Surrogate-model predictions

Ti6Ge5(011) on top of TiSi2(111) (Fddd) / ML-predicted r2SCAN+rVV10 / separation work: 3.07 J m⁻²
bcc W(111) on top of hexagonal La(0001) / ML-predicted r2SCAN+rVV10 / separation work: 3.49 J m⁻²
P4/mmm Ba2Nb5O9(001) on Fd-3m NdMg2(100) / ML-predicted r2SCAN+rVV10 / separation work: 2.17 J m⁻²
orthorhombic perovskite-type LaScO3(010)/TiAl(101) interface / ML-predicted r2SCAN+rVV10 (remark: this method failed a lab check: a work of adhesion's change between two substrates) / ideal work of separation (W_sep): 1.76 J m⁻²